crystal  symmetry  case  method  remark  result
Ca15PoS14  #164  at 300 K  ML-r2SCAN  -  isotopically pure lattice thermal conductivity 6 W/mK
KTi2(AsO4)3  #167  -  ML-HSE06  -  predicted bandgap energy 4.6 eV
Sc2MgS  #160  (0001)-oriented surface  ML-r2SCAN+rVV10  -  surface energy per unit area 1.1 J/m2
Ba4NiSn8Ge4Pt3  R32  -  ML-r2SCAN  -  bare plasma frequency ωpl 2.7 eV
amorphous Ga0.34Zn0.29Al0.28Si0.09O1.4  -  -  ML-r2SCAN+rVV10  a learned potential made the glass  Young modulus 106 GPa
crystalline SrAgC2 on an amorphous ZrO2 substrate  -  -  ML-r2SCAN  a learned potential made the glass  work per unit area to separate the interface without relaxation 2.1 J/m2
ZnS0.25Se0.6875Te0.0625/AlAs1−xPx (x = 0.375) heterojunction, coherently strained to (110)-oriented In0.25Ga0.75As  -  -  ML-HSE06+SOC  this method failed a lab check  VBO (ZnS0.25Se0.6875Te0.0625 relative to AlAs0.625P0.375) -0.4 eV
NaLaScSbTe6  #4  temperature: 300  ML-r2SCAN  -  κL (avg., isotopically pure, 300 K, r2SCAN-BTE) 0.7 W/mK
NASICON-type KHf2(PO4)3  -  -  ML-HSE06  -  high-frequency relative permittivity 2.6
KYS2  R-3m  (10-14) surface  ML-r2SCAN+rVV10  -  IP 5.0 eV
Zr2TaSn6C6  P4/nmm  -  ML-r2SCAN  -  E_f -0.1 eV atom⁻¹
β-AlInxGa1−xO3 (x = 0.25)/β-AlInxGa1−xO3 (x = 0.5) heterojunction, coherently strained to (−201)-oriented β-Al0.75In0.5Ga0.75O3  -  -  an ML model of a dielectric-dependent hybrid+SOC  this method failed a lab check  CBO (β-AlIn0.5Ga0.5O3 relative to β-AlIn0.25Ga0.75O3) -0.2 eV
Zn2Ge3  #164  (01-11)-oriented surface  ML-r2SCAN  -  vacuum work function 4.4 eV
amorphous Ge0.46Zn0.32In0.11Al0.11O1.57  -  -  ML-r2SCAN+rVV10  a learned potential made the glass  formation energy E_f -1.9 eV atom⁻¹
InPO4  C2/c  -  ML-HSE06 with spin-orbit coupling where it matters, over all directions  -  average electron effective mass 0.4 m_0
MgCoFe2Zr3(PO4)6  #1  -  ML-r2SCAN+U  -  predicted bandgap energy 2.7 eV
t-ZrO2(101)/WSe2(0001) heterojunction  -  -  ML-r2SCAN+rVV10 with HSE06 band edges  -  VBO (ZrO2 relative to WSe2) -2.9 eV
interface between Pd(111) and NbC(001) (rock salt type)  -  -  ML-r2SCAN+rVV10  this method failed a lab check  interface separation energy 3.2 J/m2
YZr3FeCo2Ge4  #12  -  ML-r2SCAN  -  predicted bandgap energy 0.0 eV
Tl3Sc3PaS8  R-3m  -  ML-r2SCAN+rVV10  -  effective mass of a hole (m*h) 20 m_0
TiY on an amorphous HfSiO4 substrate  -  -  ML-r2SCAN  a learned potential made the glass; this method failed a lab check  effective work function 3.7 eV
TiNi2Ga/InAlP2(001) interface  -  -  ML-r2SCAN  -  interfacial energy 0.3 J/m2
Sr4Al3CrSiNdO14  #1  -  ML-r2SCAN+U and HSE06  -  high-frequency relative permittivity 3.3
Sb  #166  Hf in dilute solid solution  ML-r2SCAN+rVV10  -  enthalpy of dissolution of the solute from its elemental form 0.7 eV